Rough figures, taken from calculations and perturbed at random

Q: What does approximate hybrid DFT (HSE06) give for Sr_Hf-Al_Hf in monoclinic hafnium(IV) oxide [#14] (remark: the host may rearrange around Al_Hf–Sr_Hf(+1); a lower state of Al_Hf–Sr_Hf(+1) may be missing; the host may rearrange around Al_Hf–Sr_Hf(0))?
A: The (+1/0) donor level above the valence band is 0.48 eV.